Estimates, from a fitted model

For each compound: ML-estimated elastic stiffness c_11 [GPa]; ML-estimated Debye characteristic temperature [K]; ML-estimated shear modulus [GPa]; ML-estimated tensile modulus [GPa]; ML-estimated thermal conductivity [W/(m K)]
Ge₃Sb₄.₃₄Te₂.₆₆ (Im3̄m, no. 229) is 73 190 20.1 51 1.5
Pt-Rh compound Pt₀.₃₉Rh₀.₆₁ is 411 380 123 310 110
zirconium carbide ZrC₁₂ is 508 930 149 351 57
Ag-Mn compound Ag₀.₉₈Mn₀.₀₂ (Fm3̄m, no. 225) is 117 220 29.9 83 220
Zr0.96Sc0.04O1.9524 is 368 580 90 236 5.5
niobium hafnium nitride Nb₀.₆Hf₀.₄N₀.₉₆₄ is 567 520 174 431 25
Zn3Cd10Se13 is 76 200 17.8 48.8 3.3
Hf-Zr compound Hf₀.₉Zr₀.₁ is 171 230 52 134 21
I₀.₄₈W₀.₅₂ is 58 130 15.5 40.0 2.7
Ba1.29Ca2.71Bi3 is 63 170 18.9 46.7 1.5
Pm-3m Cs0.4Rb0.6CaF3 is 103 340 27.6 68 1.9
indium gallium arsenide In₀.₉₅Ga₀.₀₅As is 83 250 29.0 72 11
Mn2.43Fe0.47Ca0.12Al0.792B1.188Si3O12 is 235 630 67 165 3.0
Ta-Fe compound Ta₀.₅₄Fe₀.₄₆ is 347 340 97 265 8
Mg-Al compound MgAl is 80 410 22.4 60 120
Ba3FeTa2O9 is 240 390 72 182 2.1
Er₃As₇Ga₄ is 125 270 38.4 95 3.2
Fe-Mn compound Fe₀.₄₄Mn₀.₅₆ is 164 430 73 190 13
Fm-3m LaO2 is 241 420 63 166 9
Re2Bi2P5 is 213 320 68 169 4.8
DyCo₂CO₂ is 291 410 71 183 4.9
cesium thallium bismuth bromide Cs₂TlBiBr₆ is 34.2 120 7.3 19.1 0.28
Ca(ClO₃)₂ is 45.0 290 12.7 32.5 2.2
tantalum phosphide Ta₃P₇ is 323 490 116 277 15
Zn₀.₇₄Fe₀.₁₈Mg₀.₀₈Al₁.₃₉C₀.₆O₄ is 256 610 65 169 3.9
V-Pt-W compound V₄.₅₇₉₂Pt₄W₀.₁₉₀₈ is 413 380 122 313 18
BaGe₂O₅ is 153 390 45.5 117 2.9
Ta-W compound Ta₀.₉₄W₀.₀₆ is 285 270 74 199 41
Mo3Sb is 380 370 96 257 20
B₂Pb₂Se₅ is 57 160 14.0 35.9 0.9
Cs₃Sn₂ICl₆ is 35.7 140 7.5 19.4 0.39
K0.85Cs0.15RbCl2 is 37.4 180 8.4 21.4 1.7